Estimates for ideal, clean interfaces

Within estimated r²SCAN+rVV10, CuAl2(211) (I4/mcm)/Sc2C(01-11) (P-3m1) is found to have a work of separation of 2.57 J/m².
Y5Si3(0001) (P63/mcm)/BN(111)A (F-43m) was studied in estimated r²SCAN+rVV10 (remark: this method failed a lab check: work of separation), where its work of separation equals 2.58 J/m².
LaS(100) (Fm-3m)/PrB6(111) (Pm-3m) was studied in estimated r²SCAN+rVV10, where its work of separation equals 1.2 J/m².
Y3Ge5(011) (Fdd2)/TlBr(110) (Pm-3m) was studied in estimated r²SCAN+rVV10 (remark: this method failed a lab check: work of separation), where its work of separation equals 0.81 J/m².
In(101) (I4/mmm)/CuAl2(211) (I4/mcm) was studied in estimated r²SCAN+rVV10, where its work of separation equals 1.45 J/m².
Within estimated r²SCAN+rVV10, IrO2(110) with a Pb(001) overlayer (remark: this method has passed no lab check, and failed one on pairs that react) is found to have a work of separation of 1.75 J/m².
ScB2(10-11) (P6/mmm)/Cu3TaS4(110) (P-43m) was studied in estimated r²SCAN+rVV10 (remark: this method failed a lab check: work of separation), where its work of separation equals 1.53 J/m².
P21/m Nb2Se3(10-1) on Pm-3m MgAg(100) was studied in estimated r²SCAN+rVV10, where its work of separation equals 1.29 J/m².
Within estimated r²SCAN+rVV10, Zr(0001) on Al2O3(01−12) (corundum structure) (remark: this method failed a lab check: a work of adhesion's change between two substrates) is found to have a work of separation of 2.15 J/m².
Within estimated r²SCAN+rVV10, Fd-3m SrPd2(111) on P63/mmc Zr2N2S(0001) (remark: this method failed a lab check: work of separation) is found to have a work of separation of 1.59 J/m².
I4/mmm WSi2(110) on R-3m Bi4Te3(10-14) was studied in estimated r²SCAN+rVV10 (remark: this method failed a lab check: work of separation), where its work of separation equals 1.5 J/m².
Within estimated r²SCAN+rVV10, Co2FeGa(100) (Fm-3m)/InP(100) (F-43m) (remark: this method failed a lab check: work of separation) is found to have a work of separation of 3.12 J/m².
RuB2(100) (Pmmn)/RuAl(110) (Pm-3m) was studied in estimated r²SCAN+rVV10, where its work of separation equals 5.12 J/m².
BaAg5(0001) (P6/mmm)/MgMoN2(0001) (P63/mmc) was studied in estimated r²SCAN+rVV10 (remark: this method failed a lab check: work of separation), where its work of separation equals 2.07 J/m².
K2MgH4(001) (I4/mmm)/Rb2S(111) (Fm-3m) was studied in estimated r²SCAN+rVV10, where its work of separation equals 0.19 J/m².
Nb2B3(010) (Cmcm)/Ti(10-10) (P63/mmc) was studied in estimated r²SCAN+rVV10, where its work of separation equals 4.42 J/m².
Within estimated r²SCAN+rVV10, NbN(10-11) (P-6m2)/Si(111) (Fd-3m) (remark: this method failed a lab check: work of separation) is found to have a work of separation of 2.99 J/m².
Fd-3m ZrMo2(110) on Pm-3m YbIn(110) was studied in estimated r²SCAN+rVV10, where its work of separation equals 3.02 J/m².
Sc2C(10-10) (P-3m1)/CdTe(110) (F-43m) was studied in estimated r²SCAN+rVV10 (remark: this method failed a lab check: work of separation), where its work of separation equals 1.66 J/m².
Within estimated r²SCAN+rVV10, Fm-3m Pd(100) on I41md NbAs(001) is found to have a work of separation of 4.82 J/m².
TiGa3(112) (I4/mmm)/NaMgF3(001) (Pnma) was studied in estimated r²SCAN+rVV10 (remark: this method failed a lab check: work of separation), where its work of separation equals 0.63 J/m².
Pm-3m HoTl(111) on P-3m1 SnS2(0001) was studied in estimated r²SCAN+rVV10 (remark: this method failed a lab check: work of separation), where its work of separation equals 2.69 J/m².
Within estimated r²SCAN+rVV10, I4/mmm In(001) on I41/amd WB(001) is found to have a work of separation of 1.88 J/m².
RbN3(001) (I4/mcm)/BaS(100) (Fm-3m) was studied in estimated r²SCAN+rVV10, where its work of separation equals 0.44 J/m².